Machine-learning estimates, not calculations

Within ML-predicted r2SCAN+rVV10, scandium(III) selenide (001) with a neodymium aluminate (11-20) overlayer is found to have an ideal work of separation of 1.13 J m-2.
Within ML-predicted r2SCAN+rVV10, Pm-3m TbHg(100) on Pnma Sr2Sn(100) (remark: this method failed a lab check: work of separation) is found to have an ideal work of separation of 1.36 J m-2.
the titanium(0001)/brookite-type titanium dioxide (110) interface was studied in ML-predicted r2SCAN+rVV10 (remark: this method failed a lab check: a work of adhesion's change between two substrates), where its ideal work of separation equals 3.64 J m-2.
copper(I) bromide (110) with a tin(IV) fluoride (001) overlayer was studied in ML-predicted r2SCAN+rVV10, where its ideal work of separation equals 0.18 J m-2.
Within ML-predicted r2SCAN+rVV10, Co2AlSi2(11-20) with a rhodium silicide (110) overlayer is found to have an ideal work of separation of 3.34 J m-2.
Within ML-predicted r2SCAN+rVV10, dititanium nitride (111) with a dihafnium sulfide (0001) overlayer is found to have an ideal work of separation of 3.88 J m-2.
SrMg2N2(0001) with an aluminum(111) overlayer was studied in ML-predicted r2SCAN+rVV10 (remark: this method failed a lab check: work of separation), where its ideal work of separation equals 1.3 J m-2.
Y3Ge5(001) with a PdHg(110) overlayer was studied in ML-predicted r2SCAN+rVV10, where its ideal work of separation equals 1.94 J m-2.
cubic strontium zirconate (100) with a monoclinic gallium oxide (100) overlayer was studied in ML-predicted r2SCAN+rVV10, where its ideal work of separation equals 1.83 J m-2.
silver aluminum selenide (101) with a tantalum(100) overlayer was studied in ML-predicted r2SCAN+rVV10 (remark: this method failed a lab check: work of separation), where its ideal work of separation equals 2.59 J m-2.
Pm-3m TbZn(110) on P21/m HfTe3(001) was studied in ML-predicted r2SCAN+rVV10, where its ideal work of separation equals 1.65 J m-2.
cubic copper(I) iodide (110) with a LaMg2(111) overlayer was studied in ML-predicted r2SCAN+rVV10 (remark: this method failed a lab check: work of separation), where its ideal work of separation equals 1.39 J m-2.